Surrogate-model predictions for possibly hypothetical materials (not calculations)

ML-r2SCAN+U predicts that Th3Pa4Ta2Co2PbO24 in #44 has a predicted least direct gap of 1.37 eV.

ML-r²SCAN gives RbTl(H2PO4)2 in P-6m2 a predicted least direct gap of 4.81 eV.

ML-HSE06 predicts that ordered SrSbMo0.5W0.5O7 in #13 has a predicted least direct gap of 3.97 eV.

ML-r2SCAN+U predicts that MnGa3O6 in #2 has a predicted least direct gap of 1.70 eV.